ML-r²SCAN predicts that CdMgTeS in P3m1 has a hole effective mass of 0.70 m₀. ML-r²SCAN gives Pt2Ge on InP(001) an interface energy E_int of 0.30 J m⁻². ML-r2SCAN+rVV10 with HSE06 band edges gives rhombohedral LaAlO₃ (11-20) on a SrF₂ (110) substrate, fit 2 an Ev(film) - Ev(substrate) of 3.21 eV. ML-r²SCAN gives the interface between AgMg and a-ZrO₂ (remark: a learned potential made the glass; this method failed a lab check) a gate electrode EWF of 3.58 eV. ML-r²SCAN gives La₃MnMg₂ intermetallic in No. 123 an enthalpy of formation of -0.04 eV atom⁻¹. ML-r²SCAN gives CuIn₃Sb₂Te₂ in No. 115 a predicted band gap of 0.08 eV. ML-r²SCAN predicts that the chromium cobalt zinc nitride CrCo₂ZnN in No. 113 has an enthalpy of formation of -0.13 eV atom⁻¹. an ML model of a dielectric-dependent hybrid with spin–orbit coupling gives La0.5Y0.5ScO3/SrZrO3 on KTaO3(001) (remark: this method failed a lab check) an Ev(first layer) - Ev(second layer) of 0.53 eV.